Surrogate-model predictions

## HfZrO4 (Pc), N at an O site paired with interstitial Cu, an ordered alloy
estimated HSE06 results
binding energy (positive if they attract) (Fermi level at the conduction band's bottom): 0.27 eV

## 4H-SiC, complex of Zn occupying one C site and substitutional P on the C site at nearest-neighbour separation
estimated HSE06 results
pair binding energy for a Fermi level at the valence band's top: -0.25 eV

## monoclinic ZrO2 (P21/c), Mo on Zr's site next to Te on O's site
ML-estimated HSE06 results
remark: shallow levels aren't counted
+1/0 charge-state transition energy above the VBM: 3.21 eV

## theta-Al2O3, P_Al-N_i complex
surrogate HSE06 results
remark: shallow levels aren't counted
transition level above valence band (+2/+1): 1.16 eV

## monoclinic HfO2 (P21/c), nearest-neighbour pair of a single Cu interstitial and one Cu atom in place of a host Hf atom
estimated HSE06 results
binding energy of the neutral pair: 6.75 eV

## zinc-blende InP (F-43m), Cu-on-In substitution paired with Mg occupying one In site at nearest-neighbour distance
ML-HSE06 results
energy gain upon Cu_In(0) + Mg_In(-1) → Cu_In–Mg_In(-1): 0.11 eV

## zincite (ZnO), Cd_Zn-In_Zn complex
ML-HSE06 results
binding energy of the +1 complex: 0.04 eV

## NiSi (Pnma), Cu migration by the vacancy mechanism, orthorhombic, on Si's site, paired with a vacancy of Si
ML-r2SCAN results
diffusion barrier: 1.62 eV

## c-Si, 1NN complex of an interstitial Ni atom with interstitial Cr
estimated HSE06 results
stabilization energy of the pair in Cr_i(0) + Ni_i(0) → Cr_i–Ni_i(0): 0.3 eV

## hexagonal BN, Zr on B's site next to interstitial Fe
ML-estimated HSE06 results
remark: shallow levels aren't counted
E(+1/0) − E_VBM: 3.34 eV

## wurtzite GaN (P63mc), Co interstitial and the Hf-on-Ga substitution on neighbouring sites
ML-HSE06 results
fixed-charge binding energy for Hf_Ga(+1) + Co_i(+1) → Hf_Ga–Co_i(+2): -0.36 eV

## α-quartz SiO2, B on Si's site next to Sr on Si's site
estimated HSE06 results
binding energy of the neutral pair: 2.49 eV

## hexagonal La2O3, first-neighbour pair formed by Si occupying one La site and the W_La substitutional defect
ML-predicted HSE06 results
charge-neutral pair binding energy: 0.87 eV

## tetragonal rutile SnO2, complex of Ca at a Sn site and interstitial F
surrogate HSE06 results
remark: shallow levels aren't counted
-1/-2 charge-state transition energy above the VBM: 1.48 eV

## wurtzite AlN, complex of iron at an aluminum site and an extra, interstitial potassium atom
estimated HSE06 results
fixed-charge binding energy for Fe_Al(-1) + K_i(+1) → Fe_Al–K_i(0): 1.03 eV

## rutile TiO2, K_i defect as a nearest neighbour of Sb occupying one Ti site
ML-estimated HSE06 results
association energy for Sb_Ti(0) + K_i(+1) → Sb_Ti–K_i(+1): -0.05 eV

## bixbyite In2O3, Te on O's site next to Ti on In's site
ML-predicted HSE06 results
binding energy associated with Te_O(+6) + Ti_In(+1) → Te_O–Ti_In(+7): -0.86 eV

## rock-salt MgO, Li_Mg-Mn_i pair
ML-estimated HSE06 results
remark: shallow levels aren't counted
transition level above valence band (0/-1): 5.17 eV

## α-quartz GeO2 (P3121), Li substituting for Ge next to N substituting for O
ML-predicted HSE06 results
remark: shallow levels aren't counted
transition level for -2/-3 relative to the VBM: 4.67 eV

## germanium, F substituting for Ge and the Si_Ge substitutional defect side by side
estimated HSE06 results
defect-pair binding energy for F_Ge(+2) + Si_Ge(0) → F_Ge–Si_Ge(+2): 0.3 eV

## C (Fd-3m), Fe hopping via vacancies, diamond-cubic, on C's site, paired with a vacancy of C, charge +1
ML-r2SCAN results
migration barrier: 6.94 eV

## zircon-type HfSiO4, gallium in place of one oxygen atom next to a vacancy on the silicon site
ML-estimated HSE06 results
remark: shallow levels aren't counted
energy of the +5/+4 transition above the valence band top: 0.5 eV

## β-Ga2O3, S substituting for O directly beside Lu substituting for Ga
ML-HSE06 results
neutral binding energy: -0.38 eV